Q: What does ML-r²SCAN+rVV10 with HSE06 band edges give for Sb(0001) on a CaCO3(10−14) substrate?
A: The n-type SBH is 4.0 eV.